1. IrRuB [No. 62], (101) surface: an ML model of the study of adsorption in HSE06+D4 (starting from r2SCAN's structures) HSE06-D4 adsorption energy of CO -2.46 eV
2. Hf6Ni4Ir [No. 38]: ML-r²SCAN direction-averaged coefficient of linear thermal expansion (CLTE) at 300 K 8.5 ×10⁻⁶ K⁻¹
3. Co2CuSn2 [No. 51], (101) surface: ML-r²SCAN E_vac − E_F 4.50 eV
4. amorphous SiO2–HfO2 dielectric stack incorporating a layer of Mo–Be–O with cation fractions of 75% Mo and 25% Be: ML-r²SCAN (remark: a learned potential made the glass; this method failed a lab check; the HfO2 is largely crystalline) change in threshold voltage -0.121 V
5. ZnP2 [No. 33], (100) surface: ML-r²SCAN ionization potential (IP) 5.02 eV
6. Ca2Mg(OH)6 [No. 14]: ML-HSE06, on the structure from r2SCAN+U optical permittivity ε_opt 2.68
7. amorphous Si57Al43 oxynitride with 16% N: ML-r2SCAN+rVV10 (remark: a learned potential made the glass) volumetric mass density 2.71 g/cm^3
8. trigonal Ti2O(0001)/orthorhombic Ag2GeO3(011): ML-r2SCAN+rVV10 (remark: this method failed a lab check) W_sep 4.71 J/m²